- Y2PtCo3Al4 (P-4m2): ML-DFT (r2SCAN) lowest plasma frequency 2.1 eV